The following values are all machine-learning estimates of the named functional's results, rather than calculations or measurements. Some random noise has been added.

With exchange and correlation described by ML-predicted HSE06, the binding energy for neutral defects (positive = bound) for Au on Ge's site next to Br on Ge's site in diamond-cubic Ge (Fd-3m) is 1.6 eV.
For a substitutional Sb impurity at the O site complexed with an Au interstitial in hexagonal La<sub>2</sub>O<sub>3</sub> (P-3m1), the ML-predicted HSE06 binding energy E<sub>b</sub> for neutral pair from neutral constituents (positive = bound) is 1.0 eV.
What does ML-predicted HSE06 give for the binding energy (positive if they attract) (between neutral defects) of Sc_{i}–As_{Ge} in rutile GeO2 (P42/mnm)? 1.0 eV.
The short answer is that the ML-predicted r2SCAN+rVV10 interfacial work of separation (both surfaces relaxed, impurity retained by the one that binds it more strongly) for the Cd(0001)/SiC(110) (zinc blende structure) stack with O at a dose of 1.1e15 cm^-2 between the layers (remark: this method failed its lab check) is 1.5 J m-2.
For the Ni(001)/TiO$_2$(110) (rutile structure) interface with 14.4 atoms/nm² of C (remark: this method failed a lab check: a work of adhesion's change between two substrates), we find the ML-predicted r2SCAN+rVV10 work of separation to be about 1.1 J m-2.
The ML-predicted HSE06 data give the association energy for neutral pair from neutral constituents (isolated defects minus complex) for the Ti_Cd-Co_Cd complex in cubic cadmium telluride as 0.7 eV.
ML-predicted r2SCAN | the Co interstitial at the interface of Si(001) with an overlayer of Ir (remark: an idealized interface) | best-site segregation energy | about -1.7 eV
For Ru(0001) on Zr-ended CaZrO$_3$(010) (orthorhombic perovskite structure) with 7.3 atoms of Cl per square nanometre where the two meet (remark: not checked against measurements), ML-predicted r2SCAN gives the relaxed separation energy per unit area as about 0.3 J m-2.
For the tantalum-tantalum pair (Ta_Ge–Ta_Si) in zincblende SiGe (F-43m, atomically ordered alloy), the ML-predicted HSE06 complex binding energy (neutral pair from neutral constituents, positive if bound) is 1.68 eV.
For a Cr-on-Ti substitution adjacent to interstitial Ru (Cr_Ti–Ru_i) in rutile titania (P42/mnm), the binding energy E_b (positive if bound) for neutral pair from neutral constituents at the ML-predicted HSE06 level of theory is about 2.43 eV.
For one H atom in an interstitial position at the interface of SiGe(110) with an overlayer of TiSi$_2$ (remark: an idealized interface), the best-site segregation energy (interface minus semiconductor interior) expected from ML-predicted r2SCAN is about -1.19 eV.
The ML-predicted r2SCAN data give the dopant segregation energy (positive if the dopant prefers the semiconductor interior to every interface site) for one C atom in place of a host Si atom at the boundary between Si(001) and a film of Hf$_2$Cu (remark: an idealized interface) as -0.5 eV.
When a film of Mo(110) on Co-ended CoSi(111) (FeSi structure) with 9.0 atoms/nm² of B at the interface (remark: not checked against measurements) is treated with ML-predicted r2SCAN, the work of adhesion (energy per area to part the interface into relaxed surfaces, leaving the impurity where the energy is lower) is 4.0 J m-2.
System: a Li–Mg defect pair (Li<sub>Si</sub>–Mg<sub>Ge</sub>) in zinc-blende Si<sub>0.5</sub>Ge<sub>0.5</sub> (alloy in an ordered configuration); functional: ML-predicted HSE06; binding energy for neutral pair from neutral constituents (energy cost of separating the pair): about 2.3 eV.
[ML-predicted r2SCAN] The relaxed separation work (lower of the values for leaving the impurity on the film or on the substrate) for the Ir(111)-on-TiO$_2$(101) (rutile structure) interface carrying S at 0.73 monolayer coverage (remark: not checked against measurements) is about 0.2 J m-2.
